Within ML-r2SCAN, the (110) surface of GdVO4 (space group C2/c) (from the bulk band edges) is found to have an ionisation energy of 5.88 eV.
The (101̄) surface plane of HoAl₃(BO₃)₄ (space group P1̄, No. 2) (from the bulk band edges) was studied in ML-HSE06 (remark: 4f levels left out), where its ionisation energy equals 8.56 eV.
The (110) surface of PdRhGeO6 (space group P42nm) (from the bulk band edges) was studied in ML-r2SCAN, where its ionisation energy equals 7.01 eV.
Within ML-HSE06, the (011) surface plane of MnMo₂F₁₂ (space group P1̄, No. 2) (from the bulk band edges) is found to have an ionisation energy of 8.52 eV.
The (010) surface plane of Cd₃Br₂ (space group Fddd, No. 70) (from the bulk band edges) was studied in ML-HSE06, where its ionisation energy equals 5.42 eV.
Within ML-HSE06, the (010) surface plane of K₃SmSb₂O₈ (space group C2/c, No. 15) (from the bulk band edges) (remark: 4f levels left out) is found to have an ionisation energy of 5.86 eV.
Within ML-HSE06, the (061) surface plane of SrCo₂Bi₈O₁₆ (space group Cmc2₁, No. 36) (from the bulk band edges) is found to have an ionisation energy of 6.04 eV.
The (001) surface of K2Po4O11 (space group P-1) (from the bulk band edges) was studied in ML-HSE06, where its ionisation energy equals 6.49 eV.
The (001) surface plane of GaSe₂ (space group P1̄, No. 2) (from the bulk band edges) was studied in ML-r²SCAN+rVV10, where its ionisation energy equals 5.21 eV.
Within ML-r2SCAN, the (10-1) surface of CuNb2O6 (space group C2/m) (from the bulk band edges) is found to have an ionisation energy of 6.95 eV.
The (101̄2) surface plane of YAgNiF₆ (space group P3̄1c, No. 163) (from the bulk band edges) was studied in ML-r²SCAN+U, where its ionisation energy equals 6.67 eV.
Within ML-r²SCAN+rVV10, the (001) surface of C12H10N2O3 (space group P-1) (from the bulk band edges) is found to have an ionisation energy of 5.46 eV.
Within ML-r2SCAN, the (111) surface plane of Na₂O (space group Fm3̄m, No. 225) (from the bulk band edges) is found to have an ionisation energy of 2.99 eV.
The (202̄1) surface plane of P₂Se₃ (space group P3̄m1, No. 164) (from the bulk band edges) was studied in ML-HSE06, where its ionisation energy equals 5.23 eV.
The (110) surface plane of CaSnGeO₅ (space group C2/c, No. 15) (from the bulk band edges) was studied in ML-HSE06, where its ionisation energy equals 8.68 eV.
The (0001) surface plane of Ge₄SeS₃ (space group P1̄, No. 2) (from the bulk band edges) was studied in ML-HSE06, where its ionisation energy equals 5.17 eV.
The (101) surface plane of La₂SnTe₈Pb₄ (space group Pna2₁, No. 33) (from the bulk band edges) was studied in ML-r2SCAN, where its ionisation energy equals 4.88 eV.
The (100) surface plane of NpP₂S₆ (space group P4₂/m, No. 84) (from the bulk band edges) was studied in ML-HSE06, where its ionisation energy equals 6.95 eV.
Within ML-HSE06, the (101̄4) surface plane of TlSbTe₂ (space group R3̄m, No. 166) (from the bulk band edges) is found to have an ionisation energy of 4.40 eV.
The (010) surface plane of Ba₂CuF₆ (space group Cmce, No. 64) (from the bulk band edges) was studied in ML-r2SCAN, where its ionisation energy equals 5.96 eV.
The (112̄3) surface plane of NaTl₂InCl₄ (space group R3m, No. 160) (from the bulk band edges) was studied in ML-HSE06, where its ionisation energy equals 5.15 eV.
The (011) surface plane of CaLa₂PdO₆ (space group P2₁/c, No. 14) (from the bulk band edges) was studied in ML-HSE06, where its ionisation energy equals 4.26 eV.
The (112̄3) surface plane of Gd₆SeO₁₂ (space group R3̄, No. 148) (from the bulk band edges) was studied in ML-HSE06, where its ionisation energy equals 6.78 eV.
The (011) surface plane of Mn₃(NdO₃)₂ (space group Pnnm, No. 58) (from the bulk band edges) was studied in ML-HSE06 (remark: 4f levels left out), where its ionisation energy equals 4.44 eV.
Within ML-HSE06, the (102̄) surface plane of BaSrSn₂Se₄ (space group P2/m, No. 10) (from the bulk band edges) is found to have an ionisation energy of 4.04 eV.
The (101̄) surface plane of CaGa₄O₇ (space group C2/c, No. 15) (from the bulk band edges) was studied in ML-r2SCAN, where its ionisation energy equals 7.34 eV.
Within ML-r2SCAN, the (111̄) surface plane of Li₃Ca₂PaSe₆ (space group C2/m, No. 12) (from the bulk band edges) is found to have an ionisation energy of 5.39 eV.
Within ML-HSE06, the (010) surface plane of C₁₅H₉I₂N (space group P1̄, No. 2) (from the bulk band edges) is found to have an ionisation energy of 5.58 eV.
Within ML-r²SCAN+U, the (101̄1) surface plane of Ra₄NiO₆ (space group R3̄c, No. 167) (from the bulk band edges) is found to have an ionisation energy of 3.46 eV.
The (001) surface plane of La₂AsP (space group I4̄2d, No. 122) (from the bulk band edges) was studied in ML-HSE06, where its ionisation energy equals 4.11 eV.
Within ML-r²SCAN+rVV10, the (010) surface of Pb(AsF6)F (space group P-1) (from the bulk band edges) is found to have an ionisation energy of 9.10 eV.
Within ML-HSE06, the (112̄0) surface plane of Yb(OH)₃ (space group P6₃/m, No. 176) (from the bulk band edges) is found to have an ionisation energy of 7.02 eV.